Approximate values: calculated results with some random noise added.

Estimated migration barrier in the (0 0 1) plane for migration of the calcium interstitial in 4H-SiC (doubly positive) (approximate HSE06 hybrid DFT): about 3.29 eV.
Note on migration of the chlorine interstitial in zinc-blende ZnTe (singly negative): ΔE_m for 3D migration with approximate r2SCAN meta-GGA is about 1.58 eV.
As for migration of the nitrogen interstitial in ordered zinc-blende Si₀.₅Ge₀.₅ (singly negative), the ΔE_m for 3D migration with approximate HSE06 hybrid DFT comes out at 1.34 eV.
The approximate HSE06 hybrid DFT value of the migration barrier E_m in the [0 0 1] direction for migration of the hafnium interstitial in rutile TiO₂ (net charge +4) (remark: In r2SCAN a form with the displaced host atom further from the guest, or the host further rearranged, lies up to 0.6 eV below the lowest compact form) is 1.6 eV.
Method: approximate HSE06 hybrid DFT; property: ΔE_m for 3D migration; structure: migration of the gold interstitial in zinc-blende GaSb (singly positive); value: 0.44 eV.
For migration of the tantalum interstitial in zinc-blende ZnSe (doubly positive, unpaired electrons: 3) (remark: If the spin changes on the way, to 1 unpaired electrons, the barrier in r2SCAN could be as low as 1.30 eV), the ΔE_m for 3D migration expected from approximate r2SCAN meta-GGA is about 1.6 eV.
What does approximate HSE06 hybrid DFT give for the migration barrier in the (0 0 1) plane of diffusion of the Sn_La-V_La complex in hexagonal La₂O₃ (doubly negative)? about 1.1 eV.
Our approximate r2SCAN meta-GGA estimate of the migration barrier in the (0 0 1) plane for migration of the tantalum interstitial in tetragonal SnO (triply positive) (remark: r2SCAN's barrier changed by +0.70 eV from the smaller supercell to the larger, so it may not be converged in the cell's size) is about 1.72 eV.
The approximate HSE06 hybrid DFT number for the migration barrier in the (0 0 1) plane of diffusion of the Cl_S-V_S complex in bulk 2H-MoS₂ (singly positive) (remark: In r2SCAN, at the highest saddle, a mostly empty level lies below the host's valence edge, so the defect may not quite hold this charge there) is 3.4 eV.
System: migration of the oxygen interstitial in zinc-blende GaP (net charge 0); functional: approximate r2SCAN meta-GGA; ΔE_m for 3D migration: 1.35 eV.
As for migration of the hydrogen interstitial in zircon-type ZrSiO₄ (singly negative), the ΔE_m for 3D migration with approximate HSE06 hybrid DFT comes out at 0.16 eV.
At the approximate HSE06 hybrid DFT level, the ΔE_m for 3D migration for migration of the nitrogen interstitial in α-quartz GeO₂ (singly negative) is about 1.84 eV.
The table lists the approximate r2SCAN meta-GGA ΔE_m for 3D migration for migration of the iron interstitial in zinc-blende ZnSe (doubly positive, unpaired electrons: 4) as 0.10 eV.
Q: What is the approximate HSE06 hybrid DFT ΔE_m for 3D migration for diffusion of the Sb_Si-V_Si complex in 3C-SiC (net charge 0, unpaired electrons: 1)? A: 5.11 eV.
For reference, the approximate r2SCAN meta-GGA ΔE_m for 3D migration for Sr migration by the vacancy mechanism in SnO2 (P42/mnm, rutile, on Sn's site, paired with a vacancy of Sn, charge -6) (remark: The guest and the vacancy have formal charges of one sign, so they may repel, and be kept together only by the definition) is about 2.9 eV.
Note on P migration by the interstitial mechanism in Al2O3 (R-3c, corundum, charge +5) (remark: r2SCAN's barrier changed by +0.91 eV from the smaller supercell to the larger, so it may not be converged in the cell's size): ΔE_m for 3D migration with approximate r2SCAN meta-GGA is 3.50 eV.
